Machine-learning estimates, not calculations

estimated r2SCAN+rVV10 run on hexagonal WS2 (0001) with a rhombohedral MgPSe3 (0001) overlayer finished: W_sep = 0.27 J/m2
estimated r2SCAN+rVV10 run on Fm-3m Rb2O(111) on R-3m AgScO2(0001) finished: W_sep = 1.66 J/m2
estimated r2SCAN+rVV10 run on cubic YNi2 (110) with an orthorhombic Nb2C (100) overlayer finished: W_sep = 3.7 J/m2
estimated r2SCAN+rVV10 run on tetragonal Ga2Te5 (100) with a W (110) (Im-3m) overlayer (remark: this method failed a lab check: work of separation) finished: W_sep = 2.49 J/m2
estimated r2SCAN+rVV10 run on orthorhombic ZrSi2 (021) with a hexagonal PtSb (10-10) overlayer finished: W_sep = 1.78 J/m2
estimated r2SCAN+rVV10 run on tetragonal TaAs (001) with a rhombohedral MoB2 (10-11) overlayer finished: W_sep = 4.97 J/m2
estimated r2SCAN+rVV10 run on Ir (001)/CoSi2 (110) interface (remark: this method has passed no lab check, and failed one on pairs that react) finished: W_sep = 5.15 J/m2
estimated r2SCAN+rVV10 run on orthorhombic YScO3 (001) with a cubic LaMg (110) overlayer (remark: this method failed a lab check: work of separation) finished: W_sep = 1.93 J/m2
estimated r2SCAN+rVV10 run on cubic NdPt2 (111) with a hexagonal Tm (0001) overlayer finished: W_sep = 3.47 J/m2
estimated r2SCAN+rVV10 run on cubic NbC (100) with a cubic RhSi (100) overlayer finished: W_sep = 2.77 J/m2
estimated r2SCAN+rVV10 run on cubic MgO (100) with an orthorhombic MoGe2 (001) overlayer (remark: this method failed a lab check: work of separation) finished: W_sep = 0.94 J/m2
estimated r2SCAN+rVV10 run on trigonal SnSe2 (0001) with a tetragonal TiAl3 (001) overlayer (remark: this method failed a lab check: work of separation) finished: W_sep = 2.7 J/m2
estimated r2SCAN+rVV10 run on GaSe (0001) (P6_3/mmc) with a rhombohedral Ti2O3 (0001) overlayer (remark: this method failed a lab check: work of separation) finished: W_sep = 0.81 J/m2
estimated r2SCAN+rVV10 run on Ir (111)/Ti-terminated Ti3AlC2 (0001) interface (remark: this method has passed no lab check, and failed one on pairs that react) finished: W_sep = 6.04 J/m2
estimated r2SCAN+rVV10 run on orthorhombic Ni3B (010) with a cubic NiSi2 (111) overlayer finished: W_sep = 4.85 J/m2
estimated r2SCAN+rVV10 run on Im-3m Na(110) on P-1 Ca2V2O7(101) (remark: this method failed a lab check: work of separation) finished: W_sep = 1.09 J/m2
estimated r2SCAN+rVV10 run on cubic LiF (100) with a rhombohedral NaHoS2 (10-14) overlayer finished: W_sep = 0.45 J/m2
estimated r2SCAN+rVV10 run on Ca (001)/W2C (111) interface (remark: this method has passed no lab check, and failed one on pairs that react) finished: W_sep = 2.4 J/m2
estimated r2SCAN+rVV10 run on tetragonal MoO2 (001) with a cubic Ca (111) overlayer finished: W_sep = 2.57 J/m2
estimated r2SCAN+rVV10 run on cubic HoAs (100) with a hexagonal SrAg5 (0001) overlayer finished: W_sep = 1.41 J/m2
estimated r2SCAN+rVV10 run on cubic YRh2 (100) with a cubic PdCu3 (100) overlayer finished: W_sep = 3.57 J/m2
estimated r2SCAN+rVV10 run on hexagonal Sr (0001) with an orthorhombic CrB4 (100) overlayer finished: W_sep = 2.64 J/m2
estimated r2SCAN+rVV10 run on cubic SrTl (110) with an orthorhombic NiSb2 (110) overlayer finished: W_sep = 1.57 J/m2
estimated r2SCAN+rVV10 run on RuAl (110)/Al-terminated V2AlC (0001) interface (remark: this method has passed no lab check, and failed one on pairs that react) finished: W_sep = 4.03 J/m2
estimated r2SCAN+rVV10 run on Pm-3m ZrRh3(110) on Pm-3m LaZn(100) finished: W_sep = 4.33 J/m2
estimated r2SCAN+rVV10 run on P42/nmc HgI2(001) on P-4m2 CdZnTe2(100) [zincblende (110)] finished: W_sep = 0.21 J/m2
estimated r2SCAN+rVV10 run on Cmcm NbB(111) on Cmc21 Gd3GaO6(110) (remark: this method failed a lab check: work of separation) finished: W_sep = 1.7 J/m2
estimated r2SCAN+rVV10 run on trigonal CaCd2Sb2 (01-11) with a rhombohedral RbLuSe2 (0001) overlayer finished: W_sep = 0.24 J/m2
estimated r2SCAN+rVV10 run on cubic YIr2 (111) with an orthorhombic BaPd (010) overlayer finished: W_sep = 2.1 J/m2
estimated r2SCAN+rVV10 run on SiO2 (100) (P4_12_12) with a tetragonal Nb3Si (100) overlayer (remark: this method failed a lab check: work of separation) finished: W_sep = 2.64 J/m2
estimated r2SCAN+rVV10 run on Pnnm InS(010) on P43212 Cu2S(102) finished: W_sep = 0.59 J/m2
estimated r2SCAN+rVV10 run on Be (0001)/CoSi (001) interface (remark: this method has passed no lab check, and failed one on pairs that react) finished: W_sep = 3.07 J/m2